Au2O3(110) (Fdd2)/SiGe(110) (F-43m) junction
functional: ML-r²SCAN+rVV10 with HSE06 band edges
hole barrier from Au2O3 into SiGe: -1.33 eV

CdBr2(0001) (P63mc) [4H polytype]/Ba2PCl(0001) (R-3m) junction
functional: ML-r²SCAN+rVV10 with HSE06 band edges
hole barrier from CdBr2 into Ba2PCl: -3.49 eV

SrF2(111) (Fm-3m)/NdBO3(101) (Pnma) junction
functional: ML-r²SCAN+rVV10 with HSE06 band edges
remark: 4f levels left out
hole barrier from SrF2 into NdBO3: -2.58 eV

P-4m2 Si3Ge(210) [diamond structure (310)] on Pnna GeAsSe(001)
functional: ML-r²SCAN+rVV10 with HSE06 band edges
hole barrier from Si3Ge into GeAsSe: 1.00 eV

AgScSe2(10-12) (P-3m1)/Dy2O3(110) (Ia-3) junction
functional: ML-r²SCAN+rVV10 with HSE06 band edges
remark: 4f levels left out
hole barrier from AgScSe2 into Dy2O3: 2.90 eV

MoS2(0001) (P63/mmc)/KLaS2(10-11) (R-3m) junction
functional: ML-r²SCAN+rVV10 with HSE06 band edges
hole barrier from MoS2 into KLaS2: 0.10 eV

LiTa3O8(010) (C2/c)/MoS2(0001) (R3m) junction
functional: ML-r²SCAN+rVV10 with HSE06 band edges
hole barrier from LiTa3O8 into MoS2: -2.95 eV

CuGaS2(110) (I-42d)/Ca2GeO4(010) (Pnma) junction
functional: ML-r²SCAN+rVV10 with HSE06 band edges
hole barrier from CuGaS2 into Ca2GeO4: 2.68 eV

Sr3V2O8(01-12) (R-3m)/YBO3(110) (Pm-3m) junction
functional: ML-r²SCAN+rVV10 with HSE06 band edges
hole barrier from Sr3V2O8 into YBO3: -0.82 eV

Sr3Ti2O7(001) (I4/mmm)/SiO2(01-11) (P3221) junction
functional: ML-r²SCAN+rVV10 with HSE06 band edges
hole barrier from Sr3Ti2O7 into SiO2: 1.72 eV

Ba2HfS4(110) (I4/mmm)/Ga2O3(100) (C2/m) junction
functional: ML-r²SCAN+rVV10 with HSE06 band edges
hole barrier from Ba2HfS4 into Ga2O3: 1.83 eV

Al2O3(11-23) (R-3c)/TiNiSn(100) (F-43m) junction
functional: ML-r²SCAN+rVV10 with HSE06 band edges
hole barrier from Al2O3 into TiNiSn: -3.79 eV

KLaTe2(01-12) (R-3m)/PbS(100) (Fm-3m) junction
functional: ML-r²SCAN+rVV10 with HSE06 band edges
hole barrier from KLaTe2 into PbS: -0.69 eV

P2/c LuTaO4(010) on Pnma Ca2Si(001)
functional: ML-r²SCAN+rVV10 with HSE06 band edges
hole barrier from LuTaO4 into Ca2Si: -5.05 eV

La2Zr2O7(110) (Fd-3m)/Ac2O3(0001) (P-3m1) junction
functional: ML-r²SCAN+rVV10 with HSE06 band edges
hole barrier from La2Zr2O7 into Ac2O3: -0.63 eV

SiO2(100) (I-42d)/Rb2Te(110) (Fm-3m) junction
functional: ML-r²SCAN+rVV10 with HSE06 band edges
hole barrier from SiO2 into Rb2Te: -4.29 eV

Cmce Ba5Sb4(001) on R-3 BaSnF6(10-10)
functional: ML-r²SCAN+rVV10 with HSE06 band edges
hole barrier from Ba5Sb4 into BaSnF6: 6.96 eV

CeO2(111) (Fm-3m)/CaO(100) (Fm-3m) junction
functional: ML-r²SCAN+rVV10 with HSE06 band edges
hole barrier from CeO2 into CaO: -1.09 eV

KMgH3(110) (Pm-3m)/YScO3(001) (Pnma) junction
functional: ML-r²SCAN+rVV10 with HSE06 band edges
hole barrier from KMgH3 into YScO3: 0.71 eV

Cu2ZnGeTe4(001) (I-4)/BaO(100) (Fm-3m) junction
functional: ML-r²SCAN+rVV10 with HSE06 band edges
hole barrier from Cu2ZnGeTe4 into BaO: 1.51 eV

MgI2(0001) (P-3m1)/SiC(111)B (F-43m) junction
functional: ML-r²SCAN+rVV10 with HSE06 band edges
hole barrier from MgI2 into SiC: -1.72 eV

P21/c La2Si2O7(011) on Fm-3m PbF2(110)
functional: ML-r²SCAN+rVV10 with HSE06 band edges
hole barrier from La2Si2O7 into PbF2: 0.47 eV

K2S(110) (Fm-3m)/TiCoSb(110) (F-43m) junction, coincidence cell 2
functional: ML-r²SCAN+rVV10 with HSE06 band edges
hole barrier from K2S into TiCoSb: -2.58 eV

ZnS(110) (F-43m)/SnTe(100) (Fm-3m) junction
functional: ML-r²SCAN+rVV10 with HSE06 band edges
hole barrier from ZnS into SnTe: -2.09 eV